ML-r2SCAN+rVV10 gives amorphous Ge5Se72S23 (remark: a learned potential made the glass) a ΔEf of 0.1 eV per atom.

ML-r2SCAN+rVV10 gives Si6B86N8 glass (at.%, density 2.272 g/cm³) (remark: a learned potential made the glass) a ΔEf of 0.1 eV per atom.

ML-r2SCAN+rVV10 gives amorphous Ca61Si39 oxide (remark: a learned potential made the glass) a ΔEf of -3.2 eV per atom.

ML-r2SCAN+rVV10 predicts that P18Se82 glass (remark: a learned potential made the glass) has a ΔEf of 0.1 eV per atom.

ML-r2SCAN gives Zr49Fe12N39 glass (remark: a learned potential made the glass) a ΔEf of -1.2 eV per atom.

ML-r2SCAN gives W50Zr28N22 glass (remark: a learned potential made the glass) a ΔEf of -0.3 eV per atom.

ML-r2SCAN+rVV10 gives 54SiO2·24SrO·22WO3 glass (remark: a learned potential made the glass) a ΔEf of -2.9 eV per atom.

ML-r2SCAN+rVV10 gives 48SiO2·18.7Nb2O5·14.7B2O3·18.7SrO glass (remark: a learned potential made the glass) a ΔEf of -2.9 eV per atom.

ML-r2SCAN gives Nb63Ta10B27 glass (remark: a learned potential made the glass) a ΔEf of -0.1 eV per atom.

ML-r2SCAN+rVV10 predicts that 36.2Ta2O5·58.2TiO2·5.7Bi2O3 glass (remark: a learned potential made the glass) has a ΔEf of -3.0 eV per atom.

ML-r2SCAN+rVV10 predicts that amorphous Hf70Y16Ni14 oxide (remark: a learned potential made the glass) has a ΔEf of -3.6 eV per atom.

ML-r2SCAN+rVV10 predicts that Hf0.83Zr0.17O0.839N0.774 glass (remark: a learned potential made the glass) has a ΔEf of -2.7 eV per atom.

ML-r2SCAN+rVV10 predicts that (TeO2)0.87(HfO2)0.13 glass (remark: a learned potential made the glass) has a ΔEf of -1.4 eV per atom.

ML-r2SCAN+rVV10 gives amorphous P54Si46 oxynitride with 50% N (remark: a learned potential made the glass) a ΔEf of -1.7 eV per atom.

ML-r2SCAN+rVV10 gives amorphous As38W21Sb7Te34 (remark: a learned potential made the glass) a ΔEf of 0.0 eV per atom.

ML-r2SCAN gives Co69Y20B11 glass (remark: a learned potential made the glass) a ΔEf of 0.0 eV per atom.

ML-r2SCAN+rVV10 predicts that La53Si4Se43 glass (remark: a learned potential made the glass) has a ΔEf of -1.7 eV per atom.

ML-r2SCAN+rVV10 predicts that amorphous Ga20S35Se33Te12 (remark: a learned potential made the glass) has a ΔEf of -0.3 eV per atom.

ML-r2SCAN+rVV10 predicts that (SnO2)0.718(Ga2O3)0.147(In2O3)0.135 glass (remark: a learned potential made the glass) has a ΔEf of -1.8 eV per atom.

ML-r2SCAN+rVV10 gives amorphous Bi10Se88Te2 (remark: a learned potential made the glass) a ΔEf of 0.0 eV per atom.

ML-r2SCAN+rVV10 gives amorphous Sn45Si35Nb12In8 oxide (remark: a learned potential made the glass) a ΔEf of -2.3 eV per atom.

ML-r2SCAN+rVV10 gives Y0.53Si0.26Sr0.13Hf0.08O1.207N0.265 glass (remark: a learned potential made the glass) a ΔEf of -3.2 eV per atom.

ML-r2SCAN+rVV10 gives amorphous Si44N50H6 at 2.860 g/cm³ (remark: a learned potential made the glass) a ΔEf of -0.9 eV per atom.

ML-r2SCAN+rVV10 gives Hf51Sn49 glass (remark: a learned potential made the glass) a ΔEf of -0.1 eV per atom.

ML-r2SCAN predicts that amorphous Fe69Co16Hf15 (remark: a learned potential made the glass) has a ΔEf of 0.0 eV per atom.

ML-r2SCAN+rVV10 gives Si0.62Mg0.17Y0.11B0.1O0.69N0.69 glass (remark: a learned potential made the glass) a ΔEf of -2.1 eV per atom.

ML-r2SCAN predicts that Fe42Ti16Si22P20 glass (remark: a learned potential made the glass) has a ΔEf of -0.3 eV per atom.

ML-r2SCAN+rVV10 gives Ta5Te26Se69 glass (remark: a learned potential made the glass) a ΔEf of 0.0 eV per atom.

ML-r2SCAN+rVV10 predicts that amorphous Ag21Se79 (remark: a learned potential made the glass) has a ΔEf of 0.1 eV per atom.

ML-r2SCAN+rVV10 gives (SiO2)0.58(ZrO2)0.27(HfO2)0.15 glass (remark: a learned potential made the glass) a ΔEf of -3.2 eV per atom.

ML-r2SCAN+rVV10 gives 39.8HfO2·37.4TiO2·17Al2O3·5.8BaO glass (remark: a learned potential made the glass) a ΔEf of -3.4 eV per atom.

ML-r2SCAN+rVV10 predicts that (La2O3)0.724(CaO)0.172(ZrO2)0.103 glass (remark: a learned potential made the glass) has a ΔEf of -3.6 eV per atom.